Crystal	Symmetry	Functional	ωp [eV]
Y8Sc3Co5Cu5Ru6	C2/c	ML-r²SCAN	1.92
tetragonal Y5In15Sn4Bi2	I422	ML-r²SCAN+rVV10	3.83
tetragonal Ca4AgAu5	P4/mmm	ML-r²SCAN	5.83
Ba5N2	C2/c	ML-r²SCAN	1.10
Pd8ReSe15	P21	ML-r²SCAN+rVV10	1.70
triclinic UGa2Co2NiRh6	P1	ML-r²SCAN	2.49
tetragonal MgCuIn5	P4/mmm	ML-r²SCAN	7.67
Ir4AsP	P4/mmm	ML-r²SCAN	7.30